According to ML-r2SCAN meta-GGA, Be2SnGeAs4 (space group P-42c) has an electronic permittivity of 11.7.
At the ML-r2SCAN with HSE06 band edges level, antisite mercury on the beryllium sublattice in HgBeSiO4 (space group #82) (remark: further charges may be stable) shows a transition level above valence band (0/-1) of 3.66 eV.
At the ML-HSE06 hybrid DFT level, Li2BiAlSe2S2 (space group #5) shows an electronic permittivity of 6.01.
According to ML-r2SCAN meta-GGA, potassium tetrafluorocobaltate(II) (space group #12) has an electronic permittivity of 2.25.
According to ML-r2SCAN+rVV10, amorphous Zr58Si34Ni8 oxide (remark: a learned potential made the glass) has a formation energy of -3.30 eV/atom.
According to ML-r2SCAN meta-GGA, Pt on BeTe(001) has an interface energy of -0.51 J/m².
According to ML-r2SCAN meta-GGA, Rh7Zn (space group #225) has a formation energy of -0.10 eV per atom.
At the ML-r2SCAN+rVV10 level, the (110) facet of SrPdSb (space group #109) shows a surface energy of 0.95 J/m².